Estimates, from a fitted model

For each compound: ML-estimated band gap E_g [electron-volts]; ML-estimated optical dielectric constant; ML-estimated volume per atom [Å³]; ML-estimated shear modulus [gigapascals]; ML-estimated coefficient of thermal expansion [10⁻⁶/K]
Mn₄P₂Cl₃: 2.1 6.0 18.95 22.5 17
BaSeF: 2.1 3.83 24.5 21.2 19
Ga₂PtS₄ (I-4): 1.9 6.8 20.8 26.0 10
Pb0.8Ba0.2S (Fm-3m): 1.2 11.7 27.4 26.5 20
PrPSe₄: 2.0 6.6 27.2 16.5 13
Cd3In12Ag2Te10Se12: 1.1 7.7 30.7 14.7 9
Cs2LuAg2F7: 4.3 2.36 18.50 17.2 19
NiHf₂(ON)₂: 1.9 6.0 11.54 85 7.7
LiIn₁.₈B₀.₂CuSe₄: 1.5 6.5 24.2 19.5 10
Cs₂Ba₃Se₄: 3.3 4.30 38.6 13.2 23
Rb₃N (Pm-3m): 1.2 4.92 44.7 3.27 40
AgZnGaO₃: 2.5 4.15 12.62 37.8 5.9
Zn₃Se₀.₀₂P₁.₉₈ (P4₂/nmc): 1.4 10.6 18.75 36.5 12
LaMg₂.₇Sr₀.₃P₃: 1.3 8.9 22.8 40.6 12
BaTe₁.₉₄V₀.₀₆O₆: 2.8 4.05 14.65 37.3 12
BaSe₂.₉₉Te₀.₀₁: 1.6 7.0 28.2 20.5 17
SrLaAgTe₃: 1.6 7.8 32.1 19.0 15
GaP0.8Sb0.2: 1.8 10.1 21.8 48.9 5.4
Cs₄CdSb₂Cl₁₂: 3.1 3.38 32.3 8.7 30
Sn₀.₂₅C₀.₇₅O: 3.9 3.07 16.22 7.0 22
YTbV₂Te₈: 0.20 11.5 28.5 19.1 13
Ta₀.₅Hf₀.₆₆N₀.₃₄O₁.₅: 1.6 6.5 11.55 118 5.7
Eu₂TiZnO₆: 2.9 4.89 11.79 71 9
SrMn₂Bi₂: 0.22 12.8 29.5 21.1 14
RbSm2Ag3S5: 2.2 6.1 23.7 24.4 15
Cs₅CuI₂Cl₅: 3.3 2.83 38.1 6.8 35
F₄Se: 5.9 2.45 15.68 7.0 36
Zn₀.₉As₀.₁O (P6₃mc): 3.3 3.61 12.23 43.2 5.8
Ca0.3Al1.7O3: 6.8 2.62 12.13 55 4.9
Mo₂SeO₃: 1.4 8.9 13.25 65 6.8
Cd₀.₅Mg₀.₅H₂O₂: 4.9 2.85 8.99 28.2 15
Tb₂NCl₃: 3.5 3.91 22.2 24.4 15